Estimates from a network trained on simulations for possibly hypothetical materials (not first-principles results):

We ran ML-r2SCAN on amorphous P64B26Si10 (remark: a learned potential made the glass) and found that its formation energy is -0.10 eV/atom.

We ran ML-r2SCAN+rVV10 with HSE06 band edges on Mg3Sb2(0001)/PbS(100) and found that its valence offset (film less substrate) is 0.75 eV.

We ran ML-HSE06 on iron scandium oxide (FeScO3) (#62) and found that its electronic permittivity is 5.27.

When the (010) surface plane of potassium yttrium molybdenum oxide (KYMo2O8) (#60) (from the bulk band edges) is calculated with ML-r2SCAN, the ionization energy is 6.07 eV.

When Sr2ScPt4Sn3 (P-4m2) is calculated with ML-r2SCAN, from the Fermi surface, the mean plasma frequency is 3.44 eV.

When intermetallic TiTa2W5Hg (#129) is calculated with ML-r2SCAN, the predicted band gap is 0.00 eV.

When a ZnTe/Al0.25Ga0.75Sb heterostructure (substrate: InP(110)) is calculated with ML-HSE06 with spin–orbit coupling (remark: this method failed a lab check), the electron barrier from the first layer into the second is -0.54 eV.

When bilayer Ni(SeH)2 is calculated with ML-r2SCAN+rVV10 (remark: this method failed a lab check), the work of separation is 0.417 J/m².

We ran ML-r2SCAN+rVV10 on K6As2Se9S2 (P1) (at 300 K) and found that its isotopically pure lattice thermal conductivity is 0.37 W/(m K).

When InGaP2(001) [zincblende (100)] on a CuPN2(101) substrate is calculated with ML-r2SCAN+rVV10 (remark: this method failed a lab check), the work of separation is 1.86 J/m².

When the (010) surface plane of yttrium manganese silicide (YMnSi) (#63) is calculated with ML-RPBE, the adsorption energy of H by RPBE is -0.33 eV.

When bilayer TaCoTe2 is calculated with ML-r2SCAN+rVV10 (remark: this method failed a lab check), the work of separation is 0.372 J/m².

When amorphous Si35.1La1.8O43.5N19.6 is calculated with an ML model of a learned potential, the density is 2.77 g/cm³.

When amorphous Si52Ni41Sc7 oxynitride with 50% N is calculated with ML-r2SCAN+rVV10 (remark: a learned potential made the glass), the density is 3.65 g/cm³.

We ran ML-r2SCAN on intermetallic ZnPt4 (#157) and found that its formation energy is -0.22 eV per atom.

When NdTlCl3 (C2/m) is calculated with ML-r2SCAN+rVV10, the bulk modulus is 21.9 GPa.

We ran ML-r2SCAN on an intermetallic Y5Pd4(201) slab (#64) and found that its work function is 3.19 eV.

We ran ML-r2SCAN+rVV10 on amorphous Si24.2Al13.6O48.5N13.7 (remark: a learned potential made the glass) and found that its Young's modulus is 124 GPa.

We ran ML-HSE06 with spin–orbit coupling on a GaAs/ZnSe0.6875Te0.3125 heterostructure (substrate: In0.4375Ga0.5625P(001)) (remark: this method failed a lab check) and found that its hole barrier from the first layer into the second is 0.33 eV.

We ran ML-HSE06 with spin–orbit coupling on a Si0.21875Ge0.6875Sn0.09375/AlAs0.75P0.25 heterostructure (substrate: GaAs(110)) (remark: this method failed a lab check) and found that its electron barrier from the first layer into the second is 0.01 eV.

We ran ML-r2SCAN on tungsten titanium nitride (WTi3N4) (#156) and found that its formation energy is -1.52 eV per atom.

We ran ML-HSE06 with spin–orbit coupling on an In0.625Ga0.375As/In0.3125Al0.6875As heterostructure (substrate: InAs0.1875P0.8125(110)) (remark: this method failed a lab check) and found that its hole barrier from the first layer into the second is 0.27 eV.

When the (Zn_Ag + Ag_Zn) defect complex in intermetallic Ca3Ag4Zn4 (#12) (charge: 0) is calculated with ML-r2SCAN, the energy to exchange two nearby atoms is 0.00 eV.

When Ba3Zn2B3O9F (#62) is calculated with ML-r2SCAN, the electronic permittivity by r2SCAN is 2.99.

When intermetallic Sc4RhPt2Zn (#166) is calculated with ML-r2SCAN, the plasma frequency is 4.72 eV.

When an intermetallic MgCu2(110) slab (#67) is calculated with ML-r2SCAN, the work function is 3.85 eV.

We ran ML-r2SCAN on intermetallic Zn4Ni5Pd5Pt (#139) and found that its formation energy is -0.26 eV per atom.

We ran ML-r2SCAN on CrAu8Ga (Amm2) and found that its shear modulus is 19.9 GPa.

When an intermetallic SrHf5Au2(001) slab (#71) is calculated with ML-r2SCAN, the surface energy is 0.88 J/m².

We ran ML-r2SCAN+rVV10 on the rock salt-type KCl(110)/Re(0001) interface (remark: this method failed a lab check) and found that its work of separation is 0.52 J/m².

We ran ML-r2SCAN on intermetallic LaSc2 (#191) and found that its bulk modulus is 40.5 GPa.

We ran ML-r2SCAN with HSE06's shift on amorphous Si27.2B6.3Sr1.4O65.2 (remark: a learned potential made the glass; this method failed a lab check) and found that its predicted Tauc gap is 7.62 eV.